Compound & Functional & Conduction offset (film less substrate) [eV] \\
\hline
h-YInO3(10-10) on a β-Ag2MoO4(110) substrate & ML-r²SCAN+rVV10 with HSE06 band edges & -0.49 \\
emplectite BiCuS2(001) on a cubic BP(111)B substrate & ML-r²SCAN+rVV10 with HSE06 band edges & -1.36 \\
InSe(0001) (P63/mmc) on a cubic NbRuSb(110) substrate & ML-r²SCAN+rVV10 with HSE06 band edges & -0.46 \\
orthorhombic AlGaN2(100) [wurtzite (11-20)] on a rhombohedral GeTe(11-20) substrate & ML-r²SCAN+rVV10 with HSE06 band edges & 1.23 \\
I4/mmm Ca4Bi2O(001) on F-43m GaAs(110) & ML-r²SCAN+rVV10 with HSE06 band edges & 0.52 \\
delafossite CuCrO2(1-102) on a trigonal Si3N4(10-10) substrate & ML-r²SCAN+rVV10 with HSE06 band edges & -2.67 \\
Cmcm Ta3N5(001) on P63/mmc TaTe2(0001), fit 2 & ML-r²SCAN+rVV10 with HSE06 band edges & 1.44 \\
cubic ZnGa2O4(110) on an orthorhombic FeP2(001) substrate, lattice match 2 & ML-r²SCAN+rVV10 with HSE06 band edges & 0.16 \\